compound  symmetry  case  method  remark  ε(+1/0) − E_v [eV]
Ca6SnO8  Fm-3m, cubic  chlorine dopant on an oxygen site  ML-HSE06  further charges may be stable  4.4
Rh7Nb3O18  P1, triclinic  missing niobium atom  ML-HSE06  further charges may be stable  0.2
GeO2  Pbcn, orthorhombic  missing germanium atom  ML-r²SCAN with HSE06 band edges  further charges may be stable  1.5
BaMoO4  Cmme, orthorhombic  native molybdenum interstitial  ML-HSE06  further charges may be stable  4.3
MgThN2  Pna21  interstitial N  ML-r²SCAN with HSE06 band edges  further charges may be stable  0.9
SrZnO2  Pnma, orthorhombic  silver dopant on a zinc site  ML-r²SCAN with HSE06 band edges  further charges may be stable  0.9
ordered Mg0.75Zn0.25S  P-43m, cubic  gadolinium dopant on a zinc site  ML-r²SCAN with HSE06 band edges  further charges may be stable; 4f levels left out  3.9
CaLaMnTaO6  Pc, monoclinic  chlorine dopant on an oxygen site  ML-r²SCAN with HSE06 band edges  further charges may be stable  3.5
SrMg2As2  P-3m1  Se on As's site  ML-HSE06  further charges may be stable  1.9
Ba4Sn3O10  I4/mmm, tetragonal  hydrogen interstitial  ML-r²SCAN with HSE06 band edges  further charges may be stable  3.1
Al2O3  R-3c, rhombohedral  carbon dopant on an oxygen site  ML-DD-RSH-CAM  further charges may be stable  4.2
CuAl3O6  R32  interstitial Cu  ML-DD-RSH-CAM  further charges may be stable  3.5
HfTe2S6  Fdd2, orthorhombic  missing tellurium atom  ML-HSE06  further charges may be stable  0.6
AcBr3  P63/m, hexagonal  selenium dopant on a bromine site  ML-HSE06  further charges may be stable  1.5
ordered Ba0.5Sr0.5ZnOSe  P3m1, trigonal  lanthanum dopant on a barium site  ML-HSE06  further charges may be stable  3.2
SrZr2F10  C2/c, monoclinic  missing fluorine atom  ML-r²SCAN with HSE06 band edges  further charges may be stable  7.1